# Neural-network predictions

Within ML-HSE06 + spin-orbit coupling, Zn0.875Cd0.125S/ZnS0.25Se0.75 on GaAs(001) (remark: this method failed a lab check) is found to have a band offset CBM(ZnS0.25Se0.75) − CBM(Zn0.875Cd0.125S) of 0.02 eV.
the AlxGa1−xSb (x = 0.6875)–ZnxMg1−xSe (x = 0.375) heterointerface (substrate: Cd0.375Mg0.625S0.125Se0.6875Te0.1875(001)) was studied in ML-HSE06 + spin-orbit coupling (remark: this method failed a lab check), where its band offset CBM(Zn0.375Mg0.625Se) − CBM(Al0.6875Ga0.3125Sb) equals -0.45 eV.
GaAs0.125Sb0.875/In0.375Al0.1875Ga0.4375As0.6875P0.3125 on InP(110) was studied in ML-HSE06 + spin-orbit coupling (remark: this method failed a lab check), where its band offset CBM(In0.375Al0.1875Ga0.4375As0.6875P0.3125) − CBM(GaAs0.125Sb0.875) equals -0.42 eV.
Within ML-HSE06 + spin-orbit coupling, Hg0.4375Cd0.5625S/In0.5Al0.5As0.625Sb0.375 on In0.25Al0.75Sb(001) (remark: this method failed a lab check) is found to have a band offset CBM(In0.5Al0.5As0.625Sb0.375) − CBM(Hg0.4375Cd0.5625S) of 0.78 eV.
Within ML-HSE06 + spin-orbit coupling, the InxGa1−xAs (x = 0.125)–Ge heterointerface (substrate: Si(001)) (remark: this method failed a lab check) is found to have a band offset CBM(Ge) − CBM(In0.125Ga0.875As) of 0.12 eV.
Within ML-HSE06 + spin-orbit coupling, the Al0.8125Ga0.1875As0.25Sb0.75–InxAl1−xSb (x = 0.375) heterointerface (substrate: InAs(001)) (remark: this method failed a lab check) is found to have a band offset CBM(In0.375Al0.625Sb) − CBM(Al0.8125Ga0.1875As0.25Sb0.75) of 0.10 eV.
the AlAs–InxAl1−xAs (x = 0.375) heterointerface (substrate: GaAs0.75P0.25(001)) was studied in ML-HSE06 + spin-orbit coupling (remark: this method failed a lab check), where its band offset CBM(In0.375Al0.625As) − CBM(AlAs) equals 0.09 eV.
Within ML-HSE06 + spin-orbit coupling, the AlAs1−xSbx (x = 0.6875)–InxAl1−xSb (x = 0.625) heterointerface (substrate: GaSb(001)) (remark: this method failed a lab check) is found to have a band offset CBM(In0.625Al0.375Sb) − CBM(AlAs0.3125Sb0.6875) of 0.04 eV.